Estimated by a model fitted to DFT

When Ca on Al's site next to interstitial F in α-Al2O3 is calculated with ML-estimated HSE06, the Fermi-level-dependent binding energy at the conduction band's bottom is 0.23 eV.
We ran ML-estimated HSE06 on a Hf atom occupying a Ge site beside a Ga_O substitution in quartz-type GeO2 and found that its binding energy in the neutral charge state is 0.42 eV.
When the 1NN complex of one P atom in place of a host Si atom with Mg at a site normally held by C in 4H-SiC is calculated with ML-estimated HSE06, the binding energy (positive if they attract) (Mg_C(-1) + P_Si(+1) → Mg_C–P_Si(0)) is 1.67 eV.
We ran ML-estimated HSE06 on the 1NN complex of the Fe interstitial with Mg on the In sublattice in bixbyite In2O3 and found that its binding energy associated with Mg_In(-1) + Fe_i(+3) → Mg_In–Fe_i(+2) is 1.92 eV.
When a Ta_Si substitution next to Ti substituting for Si in β-Si3N4 is calculated with surrogate HSE06, the binding energy (positive if they attract) (Ta_Si(0) + Ti_Si(-1) → Ta_Si–Ti_Si(-1)) is 0.77 eV.
We ran ML-HSE06 on Sn on Hf's site next to interstitial N in monoclinic HfO2 and found that its pair binding energy (Sn_Hf(0) + N_i(-3) → Sn_Hf–N_i(-3)) is 0.41 eV.
We ran surrogate HSE06 on Sc substituting for Si paired with interstitial Fe at nearest-neighbour distance in diamond cubic Si and found that its energy gain upon Sc_Si(0) + Fe_i(+1) → Sc_Si–Fe_i(+1) is 0.93 eV.
When the As_Ga-Mo_Ga pair in zinc-blende GaAs is calculated with ML-predicted HSE06, the binding energy, neutral complex from neutral partners is 0.34 eV.
When a nearest-neighbor pair of zirconium substituting for gallium and substitutional phosphorus on the nitrogen sublattice in wurtzite GaN is calculated with surrogate HSE06, the pair binding energy for a Fermi level at the conduction band's bottom is -0.21 eV.
We ran estimated HSE06 on a complex of substitutional S on the C sublattice and a Zr atom occupying a C site in diamond and found that its binding energy (positive if they attract) (S_C(0) + Zr_C(0) → S_C–Zr_C(0)) is 0.79 eV.
When a nearest-neighbor pair of Ta on the Ga site and Li substituting for Ga in β-Ga2O3 is calculated with estimated HSE06, the complex binding energy, Li_Ga(-2) + Ta_Ga(+2) → Li_Ga–Ta_Ga(0) is 2.03 eV.
We ran ML-HSE06 on the F_O-Li_Si complex in alpha-quartz SiO2 and found that its energy released by the reaction F_O(+1) + Li_Si(-1) → F_O–Li_Si(0) is 3.43 eV.
When the C_i-F_i complex in α-SnO is calculated with ML-predicted HSE06, the binding energy at E_F = mid-gap is 1.08 eV.
We ran surrogate HSE06 on S on the O sublattice with the V_Si defect as its nearest neighbour in HfSiO4 (space group I41/amd) and found that its pair binding energy for a Fermi level at mid-gap is 2.9 eV.
When a complex of a vanadium interstitial defect and substitutional Fe on the Si site in zircon-type O₄SiZr is calculated with estimated hybrid DFT (HSE06), the binding energy of the complex for Fe_Si⁰ + vanadiumᵢ³⁺ ⇌ (Fe_Si-vanadiumᵢ)³⁺ (positive = bound) is 0.44 eV.
When yttrium on the calcium site beside tantalum in place of one calcium atom in fluorite CaF2 is calculated with ML-estimated HSE06, the fixed-charge binding energy (q = +3) is -0.51 eV.
We ran ML-estimated HSE06 on Lu substituting for In with W substituting for Ga as its nearest neighbour in CuAu-I ordered InGaAs2 (space group P-4m2) (an ordered alloy) and found that its binding energy (positive if they attract) (Lu_In(0) + W_Ga(+2) → Lu_In–W_Ga(+2)) is -0.01 eV.
When Ga substituting for O paired with the Zr vacancy in monoclinic ZrO2 is calculated with ML-HSE06, the binding energy with the Fermi level at the host's own trapped hole's level is 2.9 eV.
When the nearest-neighbour configuration of the Ti_Ce substitutional defect and one Si atom in place of a host Ce atom in cubic CeO2 is calculated with ML-estimated HSE06, the binding energy of the pair in charge state +2 is 0.53 eV.
When the Cl_S-Cl_i pair in 2H-MoS2 is calculated with ML-predicted HSE06, the neutral-state association energy is 0.82 eV.
When a Sn dopant on a Ge site next to a vanadium dopant on a Si site in zinc-blende SiGe (space group No. 216) (ordered alloy) is calculated with ML-predicted HSE, the Eb (Fermi energy at the conduction band edge, energy released on pairing) is 0.18 eV.
We ran ML-predicted HSE06 on N on O's site next to interstitial H in rutile SnO2 (space group P42/mnm) and found that its binding energy (positive if they attract) (between neutral defects) is 1.92 eV.
When Sr substituting for Al paired with the Fe-on-Al substitution at nearest-neighbour distance in wurtzite AlN is calculated with ML-predicted HSE06, the binding energy (attraction positive) for Fe_Al(0) + Sr_Al(0) → Fe_Al–Sr_Al(0) is 0.5 eV.
We ran ML-estimated HSE06 on Mg at a site normally held by Ga with an extra Be atom between lattice sites as its nearest neighbour in zinc-blende GaP and found that its binding energy in the neutral charge state is 1.6 eV.
When the 1NN complex of F occupying one O site with the In_Sc substitutional defect in cubic Sc2O3 is calculated with estimated HSE06, the charge-neutral pair binding energy is 0.44 eV.
When the Co interstitial as a nearest neighbour of Mn at an interstitial site in cubic Y2O3 (space group Ia-3) is calculated with ML-predicted HSE06, the binding energy in the neutral charge state is 0.39 eV.
We ran ML-estimated HSE06 on a vacancy left by a missing S atom paired with one O atom in place of a host S atom at nearest-neighbour distance in zinc-blende ZnS (space group F-43m) and found that its charge-neutral pair binding energy is 0.3 eV.
When Hf on B's site next to W on B's site in cubic BN is calculated with ML-predicted HSE06, the neutral complex dissociation energy is 2.05 eV.
We ran ML-HSE06 on lanthanum substituting for zirconium next to a nitrogen interstitial in HfZrO4 (space group Pc) (an ordered alloy) and found that its binding energy with pair and constituents neutral is 2.33 eV.
When the 1NN complex of In substituting for W with Re substituting for W in 2H-WSe2 is calculated with estimated HSE06, the binding energy of the pair in charge state 0 is 0.44 eV.
When the S_O substitutional defect in the first coordination shell of Re on the Si sublattice in Si2N2O (space group Cmc21) is calculated with estimated HSE06, the defect-pair binding energy for Re_Si(-1) + S_O(0) → Re_Si–S_O(-1) is 1.07 eV.
When the Al_In-Ti_In complex in zinc-blende InP is calculated with estimated HSE06, the binding energy, neutral complex from neutral partners is -0.03 eV.